Rough figures, taken from calculations and perturbed at random.

Estimated energy of the highest saddle point for an impurity jump for diffusion of the In_Zn-V_Zn complex in zinc telluride (singly negative) (approximate HSE06): 1.17 eV.
Density functional theory with approximate r2SCAN puts the energy of the highest saddle point for an impurity jump for diffusion of the N_Si-V_Si complex in 4H-silicon carbide (doubly negative, unpaired electrons: 1) at about 4.46 eV.
For the energy of the highest saddle point for an impurity jump of diffusion of the Al_Ni-V_Ni complex in fluorite-type nickel disilicide (remark: In r2SCAN the search met a form with two or more host atoms on other elements' sites, 3.2 eV under the path's top), approximate r2SCAN yields about 3.21 eV.
Density functional theory with approximate HSE06 puts the energy of the highest saddle point for an impurity jump for Sn migration by the vacancy mechanism in SiC (P63mc, 4H, on Si's site, paired with a vacancy of Si, charge -2, unpaired electrons: 2) at 1.7 eV.
The energy of the highest saddle point for an impurity jump for diffusion of the P_Si-V_Si complex in 4H-silicon carbide (singly positive) (remark: The program warned of excitonic_instability at the lowest form or on the highest hop, so an electronic state may not be the lowest; At the highest saddle the closed shell isn't the lowest electronic state; If the spin changes on the way, to 2 unpaired electrons, the barrier in r2SCAN could be as low as 5.53 eV; If the spin changes on the way, to 2 unpaired electrons, the barrier in HSE06 could be as low as 6.24 eV), according to approximate HSE06, is 6.82 eV.
The energy of the highest saddle point for an impurity jump for diffusion of the Ca_In-V_In complex in bixbyite indium oxide (net charge -4) (remark: The guest and the vacancy have formal charges of one sign, so they may repel, and be kept together only by the definition), according to approximate r2SCAN, is 1.74 eV.
In approximate HSE06, the energy of the highest saddle point for an impurity jump associated with diffusion of the F_O-V_O complex in monoclinic zirconia (singly positive) is 2.16 eV.
For diffusion of the Mo_Al-V_Al complex in aluminum, we find the approximate r2SCAN energy of the highest saddle point for an impurity jump to be 2.74 eV.
Note that the approximate r2SCAN energy of the highest saddle point for an impurity jump for diffusion of the Sn_Mg-V_Mg complex in magnesium oxide (net charge 0) is 2.75 eV.
Estimated energy of the highest saddle point for an impurity jump for diffusion of the Ti_Zn-V_Zn complex in zinc-blende ZnS (net charge 0) (approximate HSE06): about 0.6 eV.
Property: energy of the highest saddle point for an impurity jump; system: diffusion of the Zr_Y-V_Y complex in rhombohedral yttrium oxyfluoride (doubly negative) (remark: In r2SCAN the search met a form with two or more host atoms on other elements' sites, 3.0 eV under the path's top); approximate HSE06 value: 2.95 eV.
In this work, the energy of the highest saddle point for an impurity jump for diffusion of the Cu_Ni-V_Ni complex in nickel at the approximate r2SCAN level is 0.7 eV.
For a system consisting of diffusion of the Mg_Ga-V_Ga complex in gallium arsenide (net charge -4) (remark: The guest and the vacancy have formal charges of one sign, so they may repel, and be kept together only by the definition; In r2SCAN a form with the empty site further from the guest, or the host further rearranged, lies up to 0.2 eV below the lowest compact form; The r2SCAN search in 216 sites also met a path whose top is at only about 1.8 eV), the approximate HSE06 energy of the highest saddle point for an impurity jump is 1.24 eV.
The energy of the highest saddle point for an impurity jump for diffusion of the Cr_W-V_W complex in tungsten (remark: The final single points moved r2SCAN's barrier by +0.25 eV, so it depends on the k-points, or on which electronic state a run finds), according to approximate r2SCAN, is 0.9 eV.
When diffusion of the Sn_Zn-V_Zn complex in zinc-blende ZnS (net charge 0) is treated with approximate HSE06, the energy of the highest saddle point for an impurity jump is about 1.19 eV.
For the energy of the highest saddle point for an impurity jump of In migration by the vacancy mechanism in YOF (R-3m, rhombohedral, on Y's site, paired with a vacancy of Y, charge -3), approximate HSE06 yields 2.22 eV.
Density functional theory with approximate r2SCAN puts the energy of the highest saddle point for an impurity jump for diffusion of the C_N-V_N complex in orthorhombic disilicon dinitride oxide (net charge 0) at 4.4 eV.
Using approximate r2SCAN, we find that the energy of the highest saddle point for an impurity jump for diffusion of the Na_Ca-V_Ca complex in fluorite-type calcium fluoride (triply negative) (remark: The guest and the vacancy have formal charges of one sign, so they may repel, and be kept together only by the definition) is 0.8 eV.
